ML-HSE06 + spin-orbit coupling gives InGaSb (In fraction 0.375)/InGaSb (In fraction 0.25) (substrate: GaSb(001)) (remark: this method failed a lab check) a barrier height for electrons going from In0.375Ga0.625Sb to In0.25Ga0.75Sb of 0.01 eV.